Machine-learning estimates for real and hypothetical materials (not first-principles results).

[ML-r²SCAN+rVV10] Cr3Si(100) on top of TaMoN(001), fit 2: work function of Cr3Si minus that of TaMoN = 1.50 eV
[ML-r²SCAN+rVV10] YMg(111) on top of Sn(100): work function of YMg minus that of Sn = -1.31 eV